Properties predicted by machine learning for possibly hypothetical materials (not first-principles results):

Crystal & Space group & Functional & Hole polaron binding [meV] \\
\hline
MnSc5Na3Te6S4 & Fd-3m, no. 227 & ML-r2SCAN+rVV10 and r2SCAN & 41 \\
MoSc2O6 & P42/mnm, no. 136 & ML-r2SCAN meta-GGA & 268 \\
ZnGa2HfN4 & I-42m & ML-r2SCAN meta-GGA & 105 \\
CuMgSiO4 & P4122, no. 91 & ML-r2SCAN meta-GGA & 354 \\
MgEr2Se4 & Fd-3m, no. 227 & ML-r2SCAN+rVV10 and r2SCAN & 56 \\
OSnSbP & Cc, no. 9 & ML-r2SCAN+rVV10 and r2SCAN & 17.7 \\
TiYOF5 & I4mm, no. 107 & ML-r2SCAN meta-GGA & 493 \\
BaPbSe2 & Pmm2 & ML-r2SCAN+rVV10 and r2SCAN & 29 \\